| Formula | Symmetry | Functional | Plasma frequency [eV] |
|---|---|---|---|
| CsTi3GaBi4 | P6/mmm | ML-r2SCAN+rVV10 | 2.38 |